Properties predicted by machine learning for real and hypothetical materials (not simulated directly)

With ML-DFT (r2SCAN), we obtain for Hf₈Nb₁₂P₅S₄₀ (R3m, no. 160) an elastic constant (C13) of 25 GPa. Calculations on LaFeAg3Sn16 (C2/m) with ML-DFT (r2SCAN) yield a universal anisotropy index of 0.9.